Au4GaSc6MgI4 (P6/m) by ML-r2SCAN => predicted band gap 0.00 eV
amorphous Sn76Si16Ga8 oxide by ML-r²SCAN with HSE06's shift (remark: a learned potential made the glass; this method failed a lab check) => predicted Tauc gap 2.59 eV
Zn2FeI3 (P21/m) by ML-r²SCAN+rVV10 => bulk modulus 16.6 GPa
Mg7GaCuAs16Pd40Pt7 (P4/nmm) by ML-r2SCAN => formation energy -0.50 eV per atom